Rough figures, taken from calculations and perturbed at random

approximate HSE06 gives a nearest-neighbor pair of a La atom occupying a Hf site and C substituting for O in polar orthorhombic HfO2 a thermodynamic charge transition level (-1/-2) from the valence band of 3.19 eV.